Machine-learning estimates, not calculations

Task: estimate the surrogate r2SCAN+rVV10 result for cubic ZrB₁₂(100)/monoclinic CoGe(100).
Answer: work of separation 3.16 J/m²

Task: estimate the surrogate r2SCAN+rVV10 result for rhombohedral CuInO₂(011̄2)/cubic GaSb(110).
Answer: work of separation 0.95 J/m²

Q: What does surrogate r2SCAN+rVV10 give for cubic YB₁₂(110)/cubic Cu(110)?
A: The work of separation is 3.27 J/m².

Q: What does surrogate r2SCAN+rVV10 give for cubic Yb(100)/orthorhombic YScO₃(001) (remark: this method failed a lab check: work of separation)?
A: The work of separation is 1.41 J/m².

Task: estimate the surrogate r2SCAN+rVV10 result for cubic C(111)/trigonal La₂O₃(0001).
Answer: work of separation 2.3 J/m²

Q: What does surrogate r2SCAN+rVV10 give for cubic Ir(100)/monoclinic NdSe₂(100) (remark: this method failed a lab check: work of separation)?
A: The work of separation is 2.36 J/m².

Q: What does surrogate r2SCAN+rVV10 give for Ga(010) on Si₃N₄(101̄0) (α-silicon nitride structure) (remark: this method failed its lab check)?
A: The work of separation is 2.11 J/m².

Task: estimate the surrogate r2SCAN+rVV10 result for tetragonal Mo₂N(100)/orthorhombic CsPbBr₃(010) (remark: this method failed a lab check: work of separation).
Answer: work of separation 0.94 J/m²

Task: estimate the surrogate r2SCAN+rVV10 result for cubic Tl₂PtCl₆(110)/cubic Mg₂Sn(110).
Answer: work of separation 1.13 J/m²

Q: What does surrogate r2SCAN+rVV10 give for tetragonal Nb₄O₅(100)/orthorhombic TiSi(210)?
A: The work of separation is 2.96 J/m².

Task: estimate the surrogate r2SCAN+rVV10 result for AgMg(110) on Hf-terminated SrHfO₃(101) (orthorhombic perovskite structure) (remark: this method failed a lab check: a work of adhesion's change between two substrates).
Answer: work of separation 1.13 J/m²

Task: estimate the surrogate r2SCAN+rVV10 result for P42/mnm ZnF2(100) on R-3c TeO3(01-12).
Answer: work of separation 1.57 J/m²